| Formula | Space group | System | Theory | Remark | Result |
|---|---|---|---|---|---|
| hexagonal Sr₅MnCu₂ReN₅ | P-6m2, #187 | (10-10) face | ML-r²SCAN | - | specific surface energy 0.80 J m-2 |
| amorphous Si₀.₉₅Mg₀.₀₅O₁.₂₅N₀.₄₆ | - | - | an ML model of a learned potential | - | density 2.52 g/cc |
| amorphous Ge46In23S21Te10 | - | - | ML-r2SCAN+rVV10 | a learned potential made the glass | Young's modulus E 49.6 GPa |
| amorphous La₂O₃-doped ZrO₂ (17.6 mol% La₂O₃) | - | - | ML-r2SCAN with HSE06's shift | a learned potential made the glass; this method failed a lab check | estimated Eg (Tauc) 5.18 eV |
| Y2AlP2 | Immm | (112) surface | ML-r²SCAN | - | specific surface energy 0.90 J m-2 |
| monoclinic Nd₂Ge₃O₉ | C2/c, #15 | - | ML-HSE | 4f levels left out | estimated energy band gap 4.91 eV |
| tetragonal Bi₂TiN₃ | P4/nmm, #129 | - | ML-r²SCAN | - | E_form -0.35 eV per atom |
| orthorhombic Co₅Si | P2₁2₁2, #18 | - | ML-r²SCAN | - | bulk modulus K 208 GPa |
| MgGeF6 | R-3 | (11-20) surface | ML-r2SCAN+rVV10 | - | specific surface energy 0.77 J m-2 |
| amorphous Ca66Ni34 oxide | - | - | ML-r2SCAN+rVV10 | a learned potential made the glass | density 3.67 g/cc |
| solid solution of bismuth in copper at a temperature of 900 K | - | - | ML-r²SCAN | - | ΔG_seg at grain boundaries -1.00 eV |
| monoclinic MnPtSbO₆ | C2/c, #15 | - | ML-r2SCAN+U | without LO-TO splitting | maximum zone-center phonon frequency (no LO-TO splitting) 673 1/cm |
| La₆₂Ge₃₈ glass | - | - | ML-r2SCAN+rVV10 | a learned potential made the glass | Young's modulus E 44.2 GPa |
| AgBr(100)/CaF₂(110) heterojunction | - | - | ML-r2SCAN+rVV10 with HSE06 band edges | - | ΔEv (AgBr relative to CaF₂) 3.97 eV |
| La2RhGa2 | C2/m | (30-2) surface | ML-r²SCAN | - | work function Φ 3.14 eV |
| Cu2MoGa | Fm-3m | Ga and Mo on each other's sites, charge: 0 | ML-r²SCAN | - | E_f (close antisite pair) 0.89 eV |
| orthorhombic K₂Co₃S₄ | Fmmm, #69 | temperature: 300 | ML-r²SCAN | - | isotope-pure κph at T = 300 K, averaged over directions (BTE, r2SCAN) 2.00 W/(m K) |
| rhombohedral Hf₅Sn₂C₃ | R-3m, #166 | (01-12) face | ML-r²SCAN | - | specific surface energy 1.83 J m-2 |
| monoclinic RaLu₂Hg₄Mo₂O₁₂ | P2₁/c, #14 | - | ML-r²SCAN | - | estimated energy band gap 2.05 eV |
| rhombohedral CdInSbTe | R3m, #160 | Ni substituting for In | ML-r2SCAN+rVV10 with HSE06 band edges | further charges may be stable | (0/1-) acceptor level above the valence band 0.27 eV |
| triclinic CsRbU₃WO₁₂ | P-1, #2 | - | ML-r²SCAN | - | mean linear CTE at 300 K 6.8 10⁻⁶/K |
| tetragonal La₄Ni₃Nb₈ | P-4m2, #115 | - | ML-r2SCAN+rVV10 | - | E_form 0.02 eV per atom |
| ZrSi2O6 | C2/c | - | ML-r²SCAN | without LO-TO splitting | maximum zone-center phonon frequency (no LO-TO splitting) 1108 1/cm |
| monoclinic Zn₂Co₄CuNi₇ | C2/m, #12 | - | ML-GGA-PBEsol | - | resistivity ρ at 300 K 3.83 micro-ohm cm |